Learned estimates of DFT results for known or invented materials:

Q: What does ML-r²SCAN with HSE06 band edges give for Al on Si's site in Cu2MgSiSeS3 (Cm) (in the growth that favours it most) (remark: further charges may be stable)?
A: The E$_{form}$ at the VBM (q = 0) is 1.19 eV.

Q: What does ML-r²SCAN+rVV10 with HSE06 band edges give for Se replacing Te in ZrGeTe$_{4}$ (Cmc2$_{1}$, #36) (in the growth that favours it most) (remark: further charges may be stable)?
A: The E$_{form}$ at the VBM (q = 0) is 0.03 eV.

Q: What does ML-r²SCAN with HSE06 band edges give for Sm replacing Sb in BaSb$_{2}$B$_{2}$O$_{7}$ (R32, #155) (in the growth that favours it most) (remark: further charges may be stable)?
A: The E$_{form}$ at the VBM (q = 0) is 2.45 eV.

Q: What does ML-r²SCAN with HSE06 band edges give for N replacing S in Ba$_{2}$SnS$_{4}$ (I4/mmm, #139) (in the growth that favours it most) (remark: further charges may be stable)?
A: The E$_{form}$ at the VBM (q = 0) is 3.41 eV.

Q: What does ML-r²SCAN+rVV10 with HSE06 band edges give for O replacing Se in barium hexaselenohypodiphosphate (P2$_{1}$/c, #14) (in the growth that favours it most) (remark: further charges may be stable)?
A: The E$_{form}$ at the VBM (q = 0) is 0.47 eV.

Task: estimate the ML-r²SCAN with HSE06 band edges result for Y on Ca's site in CaF2 (Fm-3m) (in the growth that favours it most) (remark: further charges may be stable).
Answer: E$_{form}$ at the VBM (q = 0) 1.41 eV

Q: What does ML-r²SCAN+rVV10 with HSE06 band edges give for S on Cl's site in Ce2H3Cl (Pccn) (in the growth that favours it most) (remark: further charges may be stable)?
A: The E$_{form}$ at the VBM (q = 0) is 1.01 eV.

Task: estimate the ML-r²SCAN with HSE06 band edges result for an O interstitial in Y$_{2}$O$_{2}$(SeO$_{4}$) (I4$_{1}$/acd, #142) (in the growth that favours it most) (remark: further charges may be stable).
Answer: E$_{form}$ at the VBM (q = 0) 2.66 eV

Task: estimate the ML-r²SCAN+rVV10 with HSE06 band edges result for a vacant Th site in thorium ditelluride (P2$_{1}$/m, #11) (in the growth that favours it most) (remark: further charges may be stable).
Answer: E$_{form}$ at the VBM (q = 0) 1.97 eV

Q: What does ML-r²SCAN+rVV10 with HSE06 band edges give for Br on Se's site in CdSe (P63mc) (in the growth that favours it most) (remark: further charges may be stable)?
A: The E$_{form}$ at the VBM (q = 0) is 0.56 eV.

Task: estimate the ML-r²SCAN+rVV10 with HSE06 band edges result for C replacing Sb in GaAl$_{2}$Sb$_{3}$ (Cc, #9) (in the growth that favours it most) (remark: further charges may be stable).
Answer: E$_{form}$ at the VBM (q = 0) 2.25 eV

Q: What does ML-r²SCAN with HSE06 band edges give for N replacing O in CsLa(SeO$_{4}$)$_{2}$ (P$\bar{3}$, #147) (in the growth that favours it most) (remark: further charges may be stable)?
A: The E$_{form}$ at the VBM (q = 0) is 4.35 eV.

Q: What does ML-r²SCAN with HSE06 band edges give for Li on the Zn site in ZnAg₂GeS₄ (I-4) (under the most favorable growth conditions for the defect) (remark: further charges may be stable)?
A: The E$_{form}$ at the VBM (q = 0) is 0.97 eV.

Task: estimate the ML-r²SCAN+rVV10 with HSE06 band edges result for Tm replacing Te in ordered Mg$_{0.2}$Cd$_{0.8}$Te (R3m, #160) (in the growth that favours it most) (remark: further charges may be stable).
Answer: E$_{form}$ at the VBM (q = 0) 3.02 eV

Task: estimate the ML-r²SCAN with HSE06 band edges result for N replacing Se in kesterite Ag$_{2}$ZnSiSe$_{4}$ (in the growth that favours it most) (remark: further charges may be stable).
Answer: E$_{form}$ at the VBM (q = 0) 3.37 eV

Task: estimate the ML-r²SCAN with HSE06 band edges result for K vacancy in KAlGaS3 (P21/m) (in the growth that favours it most) (remark: further charges may be stable).
Answer: E$_{form}$ at the VBM (q = 0) 0.82 eV

Task: estimate the ML-r²SCAN+rVV10 with HSE06 band edges result for In on Ba's site in BaIn4SnSe4S4 (C2/c) (in the growth that favours it most) (remark: further charges may be stable).
Answer: E$_{form}$ at the VBM (q = 0) 1.07 eV

Task: estimate the ML-r²SCAN with HSE06 band edges result for Ce on S's site in Na2CeMgS4 (P2/m) (in the growth that favours it most) (remark: further charges may be stable).
Answer: E$_{form}$ at the VBM (q = 0) 3.02 eV

Q: What does ML-r²SCAN+rVV10 with HSE06 band edges give for N replacing Se in Ag$_{2}$CdSiSe$_{3}$S (Cm, #8) (in the growth that favours it most) (remark: further charges may be stable)?
A: The E$_{form}$ at the VBM (q = 0) is 3.19 eV.

Task: estimate the ML-r²SCAN+rVV10 with HSE06 band edges result for Pd replacing Se in olivine-type Ca$_{2}$SiSe$_{4}$ (in the growth that favours it most) (remark: further charges may be stable).
Answer: E$_{form}$ at the VBM (q = 0) 2.15 eV

Q: What does ML-r²SCAN with HSE06 band edges give for N replacing O in BaSr(CO$_{3}$)$_{2}$ (P2$_{1}$/m, #11) (in the growth that favours it most) (remark: further charges may be stable)?
A: The E$_{form}$ at the VBM (q = 0) is 2.51 eV.

Task: estimate the ML-r²SCAN with HSE06 band edges result for Cl on O's site in Ba3Zr2O7 (I4/mmm) (in the growth that favours it most) (remark: further charges may be stable).
Answer: E$_{form}$ at the VBM (q = 0) 2.27 eV

Task: estimate the ML-r²SCAN+rVV10 with HSE06 band edges result for La replacing Ca in calcium selenide (Fm$\bar{3}$m, #225) (in the growth that favours it most) (remark: further charges may be stable).
Answer: E$_{form}$ at the VBM (q = 0) 0.77 eV

Q: What does ML-r²SCAN+rVV10 with HSE06 band edges give for O replacing P in Ba$_{5}$AgP$_{3}$ (P6$_{3}$/mcm, #193) (in the growth that favours it most) (remark: further charges may be stable)?
A: The E$_{form}$ at the VBM (q = 0) is 1.87 eV.

Q: What does ML-r²SCAN+rVV10 with HSE06 band edges give for a vacant Te site in SiTeSe (Pnna, #52) (in the growth that favours it most) (remark: further charges may be stable)?
A: The E$_{form}$ at the VBM (q = 0) is 1.48 eV.

Task: estimate the ML-r²SCAN with HSE06 band edges result for As on Ge's site in GeSi3O8 (P3221) (in the growth that favours it most) (remark: further charges may be stable).
Answer: E$_{form}$ at the VBM (q = 0) 1.64 eV

Task: estimate the ML-r²SCAN with HSE06 band edges result for Te replacing Bi in Ca$_{3}$BiN (Pm$\bar{3}$m, #221) (in the growth that favours it most) (remark: further charges may be stable).
Answer: E$_{form}$ at the VBM (q = 0) 0.19 eV

Q: What does ML-r²SCAN with HSE06 band edges give for Li on Sr's site in Sr2O(CN2) (R-3m) (in the growth that favours it most) (remark: further charges may be stable)?
A: The E$_{form}$ at the VBM (q = 0) is 2.67 eV.

Task: estimate the ML-r²SCAN with HSE06 band edges result for Fe on K's site in KCa4(BO3)3 (Ama2) (in the growth that favours it most) (remark: further charges may be stable).
Answer: E$_{form}$ at the VBM (q = 0) 1.95 eV

Q: What does ML-r²SCAN with HSE06 band edges give for a H interstitial defect in zinc sulphide (R3m, #160) (in the growth that favours it most) (remark: further charges may be stable)?
A: The E$_{form}$ at the VBM (q = 0) is 3.17 eV.

Task: estimate the ML-r²SCAN with HSE06 band edges result for a Mg antisite on the Pb site in PbMgP$_{2}$O$_{7}$ (P$\bar{1}$, #2) (in the growth that favours it most) (remark: further charges may be stable).
Answer: E$_{form}$ at the VBM (q = 0) 0.89 eV

Q: What does ML-r²SCAN with HSE06 band edges give for Nb replacing Hf in NiHf(BO$_{3}$)$_{2}$ (R$\bar{3}$, #148) (in the growth that favours it most) (remark: further charges may be stable)?
A: The E$_{form}$ at the VBM (q = 0) is 1.28 eV.